According to ML-r²SCAN+rVV10, Br6 Tl5 [C2/m] has a maximum plasma frequency of 2.2 eV.

According to ML-r2SCAN, Er1 Rh3 Si2 [Imma] has a maximum plasma frequency of 3.7 eV.

According to ML-r²SCAN+rVV10, Bi1 Ge1 Sb1 [C2/m] has a maximum plasma frequency of 5.7 eV.

At the ML-r2SCAN level, Ir4 Pt5 [I4/mmm] shows a maximum plasma frequency of 6.8 eV.

At the ML-r2SCAN level, Hf3 O1 Zn8 [R3m] shows a maximum plasma frequency of 3.2 eV.

According to ML-r2SCAN, Hf2 Ir2 Pd2 Se4 Zr1 [Pm] has a maximum plasma frequency of 2.1 eV.

At the ML-r2SCAN level, Ba1 Ge3 In4 [P4/mmm] shows a maximum plasma frequency of 5.3 eV.

At the ML-r2SCAN level, Nb2CrSe4 [Imma] shows a maximum plasma frequency of 1.6 eV.

According to ML-r2SCAN, Ag12 Ga3 Sn1 [P4/mmm] has a maximum plasma frequency of 7.4 eV.

At the ML-r2SCAN level, Mg7 Y1 [I4/mmm] shows a maximum plasma frequency of 5.1 eV.

According to ML-r2SCAN, Cr2 Mo3 Ta1 [P4/mmm] has a maximum plasma frequency of 6.1 eV.

According to ML-r²SCAN+rVV10, N6 Si11 Sr14 [Pmmn] has a maximum plasma frequency of 2.9 eV.

At the ML-r2SCAN level, Co1 V3 Y2 [Amm2] shows a maximum plasma frequency of 2.1 eV.

According to ML-r2SCAN, Ag2Zn8Al3 [P2/m] has a maximum plasma frequency of 7.1 eV.

According to ML-r2SCAN, As1 Np1 O1 Zr1 [P4/nmm] has a maximum plasma frequency of 2.6 eV.

At the ML-r2SCAN level, BaSc2Nb2 [I4/mmm] shows a maximum plasma frequency of 3.2 eV.